Surrogate-model predictions.

Q: What does ML-HSE06 give for B_Mg in CdMgSe2 (space group #156) (remark: further charges may be stable)?
A: The transition level above valence band (+1/0) is 2.16 eV.

Q: What does ML-DD-RSH-CAM give for Nb_W in W2Sr3O9 (space group #15) (remark: further charges may be stable)?
A: The transition level above valence band (+1/0) is 1.63 eV.

Task: estimate the ML-HSE06 result for Br_Se in YLaSe3 (space group #63) (remark: further charges may be stable).
Answer: transition level above valence band (+1/0) 1.04 eV

Q: What does ML-r2SCAN with HSE06 band edges give for N on O's site in BiSbO4 (space group C2/c) (remark: further charges may be stable)?
A: The transition level above valence band (+1/0) is 1.24 eV.

Q: What does ML-r2SCAN with HSE06 band edges give for Mn_Sc in ScAgO2 (space group #166) (remark: further charges may be stable)?
A: The transition level above valence band (+1/0) is 1.60 eV.

Task: estimate the ML-HSE06 result for N_Si in HgSiN2 (space group #33) (remark: further charges may be stable).
Answer: transition level above valence band (+1/0) 1.69 eV

Q: What does ML-HSE06 give for Te_i in Zn2HgTe3 (space group #9) (remark: further charges may be stable)?
A: The transition level above valence band (+1/0) is 0.32 eV.

Task: estimate the ML-r2SCAN with HSE06 band edges result for Sn_Bi in BiSb3O9 (space group #11) (remark: further charges may be stable).
Answer: transition level above valence band (+1/0) 2.06 eV

Task: estimate the ML-r2SCAN+rVV10 with HSE06 band edges result for Sr_Ba in AgYBaSe3 (space group #63) (remark: further charges may be stable).
Answer: transition level above valence band (+1/0) 0.01 eV

Task: estimate the ML-HSE06 result for H_i in ZnO (space group #186) (remark: further charges may be stable).
Answer: transition level above valence band (+1/0) 2.49 eV

Q: What does ML-DD-RSH-CAM give for S_Ag in AgSb3S5 (space group #12) (remark: further charges may be stable)?
A: The transition level above valence band (+1/0) is 0.46 eV.

Q: What does ML-HSE06 give for S on Sc's site in Sc2S3O12 (space group Pbcn) (remark: further charges may be stable)?
A: The transition level above valence band (+1/0) is 2.94 eV.